Surrogate-model predictions

LaInO3 (110) (Pnma)/ZnGeN2 (010) (Pna21) by estimated r2SCAN+rVV10 => work of separation (WoS) 1.92 J/m²
NbAs2 (001) (C2/m)/Ni3Sn4 (100) (C2/m) by estimated r2SCAN+rVV10 => work of separation (WoS) 2.67 J/m²
NbSe2 (0001) (P63/mmc)/BaAl2O4 (0001) (P6322) by estimated r2SCAN+rVV10 (remark: this method failed a lab check: work of separation) => work of separation (WoS) 0.47 J/m²
AlO2H (100) (Pnma)/InGa3N4 (010) (Cm) [wurtzite (11-20)] by estimated r2SCAN+rVV10 => work of separation (WoS) 1.11 J/m²